Surrogate-model predictions

## RhSi (110) [P213] grown on Ag3Sn (100) [Pmmn]
surrogate r2SCAN+rVV10 results
work of separation: 1.85 J/m²